Surrogate-model predictions

| compound | functional | remark | interface separation energy [J/m^2] |
|---|---|---|---|
| cubic Ba$_{2}$MgWO$_{6}$(111)/trigonal MgI$_{2}$(0001) interface | ML-estimated r2SCAN+rVV10 | - | 0.36 |
| GaSe(0001) (P6$_{3}$/mmc)/cubic AlP(111)B interface | ML-estimated r2SCAN+rVV10 | - | 0.22 |
| tetragonal Nb$_{3}$Si(110)/cubic VTc(110) interface | ML-estimated r2SCAN+rVV10 | - | 5.16 |
| Cmcm CaAg(010) on I41md NbP(103) | ML-estimated r2SCAN+rVV10 | - | 1.72 |
| cubic HfRu(110)/monoclinic Ca$_{3}$WO$_{6}$(10-1) interface | ML-estimated r2SCAN+rVV10 | this method failed a lab check: work of separation | 2.58 |
| P4/mmm SrNb4O6(001) on P63/mmc Ru(10-11) | ML-estimated r2SCAN+rVV10 | - | 2.12 |
| orthorhombic TiGe$_{2}$(001)/cubic ScRh$_{3}$(111) interface | ML-estimated r2SCAN+rVV10 | - | 4.28 |
| P63/mmc Lu(0001) on F-43m CdS(100) | ML-estimated r2SCAN+rVV10 | this method failed a lab check: work of separation | 2.74 |
| tetragonal Ba$_{2}$PbO$_{4}$(110)/cubic YNiSb(100) interface | ML-estimated r2SCAN+rVV10 | - | 2.41 |
| P42/nmc Nb4O5(201) on P63/mmc MoSe2(0001) | ML-estimated r2SCAN+rVV10 | this method failed a lab check: work of separation | 0.83 |
| P63/mmc BaAgP(10-12) on R3m GeTe(11-20) | ML-estimated r2SCAN+rVV10 | - | 1.12 |
| W(111) (Im-3m)/cubic GaSb(111)B interface | ML-estimated r2SCAN+rVV10 | this method failed a lab check: work of separation | 3.44 |
| Pm-3m HoMg(110) on P6/mmm SrAg5(11-21) | ML-estimated r2SCAN+rVV10 | - | 2.01 |
| hexagonal Zr$_{2}$InN(0001)/cubic TmAu(110) interface | ML-estimated r2SCAN+rVV10 | - | 2.97 |
| Pnma LaGaO3(110) on P212121 BaGeO3(001) | ML-estimated r2SCAN+rVV10 | - | 0.92 |
| orthorhombic Cr$_{3}$C$_{2}$(001)/orthorhombic HfGe$_{2}$(010) interface | ML-estimated r2SCAN+rVV10 | - | 4.03 |
| P6/mmm CoSn(10-10) on Amm2 BaTiO3(100) | ML-estimated r2SCAN+rVV10 | this method failed a lab check: work of separation | 1.53 |
| cubic Cu(110)/tetragonal Co$_{2}$B(211) interface | ML-estimated r2SCAN+rVV10 | - | 3.48 |
| P-3m1 Sb2Te(0001) on F-43m ZnS(111)A | ML-estimated r2SCAN+rVV10 | this method failed a lab check: work of separation | 0.4 |
| orthorhombic YSi(111)/monoclinic In$_{2}$Si$_{2}$O$_{7}$(010) interface | ML-estimated r2SCAN+rVV10 | this method failed a lab check: work of separation | 2.13 |
| tetragonal TiAl$_{3}$(101)/cubic Li(111) interface | ML-estimated r2SCAN+rVV10 | - | 2.09 |
| trigonal La$_{2}$O$_{3}$(0001)/trigonal SrGeTeO$_{6}$(11-20) interface | ML-estimated r2SCAN+rVV10 | - | 1.68 |
| Ccce AuSn4(001) on P-3m1 Ba5Ta4O15(0001) | ML-estimated r2SCAN+rVV10 | this method failed a lab check: work of separation | 0.51 |
| orthorhombic FeSe$_{2}$(101)/tetragonal InGaAs$_{2}$(001) [zincblende (100)] interface | ML-estimated r2SCAN+rVV10 | - | 0.96 |